Estimated by a model fitted to DFT

Q: What does surrogate r2SCAN+rVV10 give for the Ta$_2$Si (101) (CuAl2 structure)/Al (111) interface (remark: this method has passed no lab check, and failed one on pairs that react)?
A: The interfacial cleavage energy is 3.15 J/m2.

Task: estimate the surrogate r2SCAN+rVV10 result for PtF$_4$ (110) (Fdd2)/TlInS$_2$ (0001) (P6$_3$/mmc).
Answer: work of separation (WoS) 1.36 J/m2

Q: What does surrogate r2SCAN+rVV10 give for Co$_2$FeSi (111) (Fm$\bar{3}$m)/Ni$_3$N (0001) (P6$_3$22)?
A: The work of separation (WoS) is 4.62 J/m2.

Task: estimate the surrogate r2SCAN+rVV10 result for Ta$_6$S (100) (C2/c)/SiC (110) (F$\bar{4}$3m) (remark: this method failed a lab check: work of separation).
Answer: work of separation (WoS) 3.45 J/m2

Q: What does surrogate r2SCAN+rVV10 give for AgYTe$_2$ (001) (P$\bar{4}$2$_1$m)/CaMoO$_4$ (001) (I4$_1$/a)?
A: The work of separation (WoS) is 0.81 J/m2.

Q: What does surrogate r2SCAN+rVV10 give for CuAl$_2$ (110) (I4/mcm)/BaMoO$_3$ (111) (Pm$\bar{3}$m)?
A: The work of separation (WoS) is 2.43 J/m2.

Task: estimate the surrogate r2SCAN+rVV10 result for Mo$_3$B$_2$ (201) (P4/mbm)/Cr (110) (Im$\bar{3}$m).
Answer: work of separation (WoS) 5.06 J/m2

Q: What does surrogate r2SCAN+rVV10 give for I4/mmm WSi2(001) on I4/m Ti4O5(001)?
A: The work of separation (WoS) is 2.41 J/m2.

Q: What does surrogate r2SCAN+rVV10 give for Cr$_5$B$_3$ (001) (I4/mcm)/La$_4$Ti$_3$O$_{12}$ (10$\bar{1}$4) (R$\bar{3}$) (remark: this method failed a lab check: work of separation)?
A: The work of separation (WoS) is 1.86 J/m2.

Task: estimate the surrogate r2SCAN+rVV10 result for I4/mmm Pt2Si(112) on Pnnm PtGe2(010).
Answer: work of separation (WoS) 2.41 J/m2

Task: estimate the surrogate r2SCAN+rVV10 result for PtGe$_2$ (101) (Pnnm)/NaRhO$_2$ (10$\bar{1}$4) (R$\bar{3}$m) (remark: this method failed a lab check: work of separation).
Answer: work of separation (WoS) 1.92 J/m2

Q: What does surrogate r2SCAN+rVV10 give for Fd-3m LaMg2(111) on P6/mmm TiB2(10-12)?
A: The work of separation (WoS) is 3.11 J/m2.

Q: What does surrogate r2SCAN+rVV10 give for C2/m Ti8Se3(20-1) on P63/mmc PtSn(10-10)?
A: The work of separation (WoS) is 3.4 J/m2.

Q: What does surrogate r2SCAN+rVV10 give for HfH$_2$ (101) (I4/mmm)/NdBO$_3$ (100) (Pnma) (remark: this method failed a lab check: work of separation)?
A: The work of separation (WoS) is 1.22 J/m2.

Task: estimate the surrogate r2SCAN+rVV10 result for Be (0001) (P6$_3$/mmc)/V$_5$Si$_3$ (110) (I4/mcm).
Answer: work of separation (WoS) 3.71 J/m2

Task: estimate the surrogate r2SCAN+rVV10 result for LaGa$_2$ (10$\bar{1}$2) (P6/mmm)/V (110) (Im$\bar{3}$m).
Answer: work of separation (WoS) 3.18 J/m2

Task: estimate the surrogate r2SCAN+rVV10 result for Nb$_4$O$_5$ (201) (P4$_2$/nmc)/Al$_5$C$_3$N (0001) (P6$_3$/mmc) (remark: this method failed a lab check: work of separation).
Answer: work of separation (WoS) 2.42 J/m2

Q: What does surrogate r2SCAN+rVV10 give for La (100) (Fm$\bar{3}$m)/La$_2$BiO$_2$ (101) (I4/mmm)?
A: The work of separation (WoS) is 2.12 J/m2.

Q: What does surrogate r2SCAN+rVV10 give for TiB (001) (Pnma)/Cu$_2$ZnGeTe$_4$ (001) (I$\bar{4}$) (remark: this method failed a lab check: work of separation)?
A: The work of separation (WoS) is 2.83 J/m2.

Q: What does surrogate r2SCAN+rVV10 give for Ba$_2$In$_2$O$_5$ (100) (Ima2)/AlO$_2$H (100) (Pnma)?
A: The work of separation (WoS) is 1.34 J/m2.

Q: What does surrogate r2SCAN+rVV10 give for BaSnO$_3$ (110) (Pm$\bar{3}$m)/Au$_2$O$_3$ (110) (Fdd2)?
A: The work of separation (WoS) is 2.26 J/m2.

Q: What does surrogate r2SCAN+rVV10 give for Sm (0001) (P6$_3$/mmc)/Ta$_3$AlC$_2$ (0001) (P6$_3$/mmc)?
A: The work of separation (WoS) is 3.55 J/m2.

Task: estimate the surrogate r2SCAN+rVV10 result for LaSn$_3$ (100) (Pm$\bar{3}$m)/Mo$_3$Ge (100) (Pm$\bar{3}$n).
Answer: work of separation (WoS) 3.54 J/m2

Q: What does surrogate r2SCAN+rVV10 give for P-421c Pd4S(100) on Pm-3m ZrRh3(110)?
A: The work of separation (WoS) is 3.98 J/m2.